{"compound": "(001) Y₃Ti₂Al₅Si₅N₁₀O₁₁ surface", "space_group": "P1̄", "method": "an ML model of the study of adsorption in HSE06 (starting from r²SCAN's structures)", "Ead of O using HSE06 [eV]": 2.14}
{"compound": "Ta₉Zn₂ intermetallic", "space_group": "Fmm2", "method": "ML-DFT-r2SCAN", "heat of formation [eV atom⁻¹]": 0.03}
{"compound": "Sc2TiO3", "space_group": "I4/mmm", "system": "(114) surface", "method": "ML-DFT-PBEsol", "E_surf [J/m^2]": 1.28}
{"compound": "a-In–Zn–Y–Sn–O (21.4 at.% In, 9 at.% Zn, 7 at.% Y, 3.7 at.% Sn and 58.9 at.% O)", "method": "ML-r²SCAN with HSE06's shift", "remark": "a learned potential made the glass; this method failed a lab check", "estimated E_Tauc [eV]": 2.42}
{"compound": "aluminum copper niobium oxide (Al₂CuNbO₆)", "space_group": "P2₁/c", "system": "(010) surface plane", "method": "ML-DFT-r2SCAN", "valence band maximum below the vacuum level [eV]": 5.44}
{"compound": "PbSnₓTi₁₋ₓO₃ (x = 0.5)–BiScO₃ heterointerface, coherently strained to (001)-oriented SrTiO₃", "method": "an ML model of a dielectric-dependent hybrid + spin-orbit coupling", "remark": "this method failed a lab check", "Ec(BiScO₃) - Ec(PbSn₀.₅Ti₀.₅O₃) [eV]": 0.51}
{"compound": "monolayer α-In2Se3 (tetrahedral In down) on IrO2(110)", "method": "ML-r²SCAN+rVV10 with HSE06 band edges", "remark": "this method failed a lab check", "n-type Schottky barrier height [eV]": 0.74}
{"compound": "InGeTe", "space_group": "R3̄m", "system": "neutral Ge vacancy (V_Ge), Ge-rich", "method": "ML-r²SCAN+rVV10", "E_form [eV]": 1.86}
{"compound": "NbCrN on top of 4H-SiC(0001)", "method": "ML-r²SCAN with HSE06 band edges", "remark": "this method failed a lab check", "n-type Schottky barrier height [eV]": 1.33}
{"compound": "ThBiAu intermetallic", "space_group": "F4̄3m", "method": "ML-HSE06 with spin-orbit coupling where it matters, averaged at 300 K, over all directions", "HSE06 mean hole effective mass mh* [m_e]": 0.44}
{"compound": "Ni5Ge4Si", "space_group": "P21/c", "method": "ML-DFT-r2SCAN", "estimated band gap [eV]": 0.00}
{"compound": "rhenium telluride (ReTe₂)", "space_group": "P6₃/mmc", "system": "Te vacancy (V_Te)", "method": "ML-DFT-HSE06", "remark": "further charges may be stable", "(0/1-) acceptor level above the valence band [eV]": 0.80}
{"compound": "CaPdW₂ intermetallic", "space_group": "Cmcm", "method": "ML-DFT-r2SCAN", "heat of formation [eV atom⁻¹]": -0.02}
{"compound": "a-Zn–Ge–W–O (23.8 at.% Zn, 11.1 at.% Ge, 4.8 at.% W and 60.3 at.% O)", "method": "ML-r²SCAN+rVV10", "remark": "a learned potential made the glass", "elastic modulus (E) [GPa]": 74}
{"compound": "La₅Mn₂ intermetallic", "space_group": "C2/c", "system": "paired Mn-on-La and La-on-Mn antisites, charge: 0", "method": "ML-DFT-r2SCAN", "formation energy of a close antisite pair [eV]": 1.61}
{"compound": "lithium hafnium fluoride (Li₂HfF₆)", "space_group": "P321", "system": "at 300 K", "method": "ML-DFT-r2SCAN", "lattice thermal conductivity κl in the absence of isotopic disorder [W m⁻¹ K⁻¹]": 1.99}